Surrogate-model predictions:

ML-r²SCAN+rVV10 gives HfC(100) deposited on orthorhombic SrZrO<sub>3</sub>(010) (remark: this method failed a lab check) a work of separation of 2.14 J/m².
ML-r2SCAN meta-GGA gives CsAg7Se4 in P4/n a hole mass of 0.71 m_e.
ML-r²SCAN+rVV10 gives bilayer MnGa2S4 (remark: this method failed a lab check) a work of separation of 0.298 J/m².
ML-r2SCAN meta-GGA predicts that tetragonal Mn<sub>5</sub>V<sub>3</sub>Mo<sub>10</sub>Ru<sub>12</sub> in P4/mmm, No. 123 has a formation energy of -0.10 eV per atom.
ML-r2SCAN meta-GGA gives orthorhombic AlTcSbPd<sub>4</sub>W<sub>3</sub> in Pnma, No. 62 a bulk modulus of 212 GPa.
ML-r2SCAN meta-GGA predicts that a NbV/a-HfO<sub>2</sub> gate stack (remark: a learned potential made the glass; this method failed a lab check) has an effective work function of 3.72 eV.
ML-r²SCAN+rVV10 predicts that the B-terminated aluminium diboride-type ScB<sub>2</sub>(11−21)/CuPd(110) interface (remark: this method failed a lab check) has a work of separation of 3.92 J/m².
ML-r²SCAN+rVV10 with HSE06 band edges predicts that the Mg(10-10)/1L PdS<sub>2</sub> contact (remark: this method failed a lab check) has an electron barrier of 0.62 eV.
ML-r²SCAN with HSE06 band edges gives YB2 on AlGaAs2(001) (remark: this method failed a lab check) an electron barrier of 0.67 eV.
ML-r²SCAN+rVV10 with HSE06 band edges predicts that Pm-3m MgAg(110) on Cmce KO(010), fit 2 (remark: this method failed a lab check) has an electron barrier of 2.17 eV.
ML-r²SCAN+rVV10 predicts that melt-quenched amorphous Te<sub>0.61</sub>As<sub>0.31</sub>Ta<sub>0.08</sub> (remark: a learned potential made the glass) has a density of 5.62 g/cm³.
ML-r2SCAN meta-GGA gives Rh in the Pd matrix (T = 750 K) a free energy of segregation to grain boundaries of -0.11 eV.